Surrogate-model predictions

Calculations on substitutional Ga on the Y site immediately neighbouring one Ga atom in place of a host Y atom in bixbyite Y2O3 with ML-estimated HSE06 (remark: shallow levels aren't counted) yield a (-2/-3) level measured from the valence band maximum of 5.59 eV. Calculations on a single Ni interstitial adjacent to a single Mg vacancy in MgO in Fm-3m with estimated HSE06 (remark: shallow levels aren't counted) yield a E(+2/+1) − E_VBM of 0.43 eV. Calculations on Si on S's site next to Si on S's site in zinc-blende ZnS with surrogate HSE06 (remark: shallow levels aren't counted) yield a ε(-1/-2) above the valence band maximum of 2.11 eV. Calculations on niobium in place of one gallium atom paired with sulfur on the oxygen site in β-Ga2O3 with ML-HSE06 (remark: shallow levels aren't counted) yield a +1/0 charge-state transition energy above the VBM of 3.45 eV. Calculations on the 1NN complex of P on the Si sublattice with a single Na interstitial in silicon with estimated HSE06 (remark: shallow levels aren't counted) yield a thermodynamic charge transition level (+2/0) from the valence band of 0.84 eV. Calculations on a complex of oxygen on the nitrogen site and a Sn_B substitution in bulk hexagonal BN with ML-HSE06 (remark: shallow levels aren't counted) yield a +2/+1 level, VBM-referenced of 1.32 eV. With surrogate HSE06, we obtain for a P_Si substitution paired with sulfur in place of one oxygen atom in α-quartz SiO2 (remark: shallow levels aren't counted) a location of ε(+1/-1) above the valence band edge of 5.55 eV. With ML-HSE06, we obtain for C on Si's site next to interstitial F in 3C-SiC in F-43m (remark: shallow levels aren't counted) a +1/-1 ionization level above the VBM of 1.49 eV. With surrogate HSE06, we obtain for In on the Al sublattice adjacent to Lu occupying one Al site in α-Al2O3 (remark: shallow levels aren't counted) a location of ε(0/-2) above the valence band edge of 7.46 eV. Calculations on the Re_Hf substitutional defect directly beside Sr at a site normally held by Hf in monoclinic HfO2 with ML-predicted HSE06 (remark: shallow levels aren't counted) yield a (+1/0) level measured from the valence band maximum of 2.38 eV. With ML-estimated HSE06, we obtain for the Cu_Si-N_O pair in HfSiO4 in I41/amd (remark: shallow levels aren't counted) a -3/-4 thermodynamic level (from VBM) of 4.92 eV. Calculations on an extra Ni atom between lattice sites and Mn occupying one Ga site on neighbouring sites in wurtzite GaN in P63mc with ML-predicted HSE06 (remark: shallow levels aren't counted) yield a transition level above valence band (0/-1) of 2.6 eV. Calculations on a complex of a Re atom occupying an Al site and Y substituting for Al in rhombohedral LaAlO3 in R-3c with ML-predicted HSE06 (remark: shallow levels aren't counted) yield an energy of the +2/+1 transition above the valence band top of 3.03 eV. With ML-estimated HSE06, we obtain for P on Be's site next to a vacancy of O in wurtzite BeO (remark: shallow levels aren't counted) a location of ε(-2/-3) above the valence band edge of 8.24 eV. With ML-estimated HSE06, we obtain for Mn occupying one Zr site with Al substituting for Zr as its nearest neighbour in Hf0.5Zr0.5O2 in hafnia's polar orthorhombic form, with Hf and Zr in alternate (001) planes (remark: shallow levels aren't counted) a transition level above valence band (-2/-3) of 2.98 eV. Calculations on substitutional Mn on the Al sublattice paired with a Sc_Al substitution in w-AlN with ML-predicted HSE06 (remark: shallow levels aren't counted) yield a E(0/-1) − E_VBM of 2.34 eV.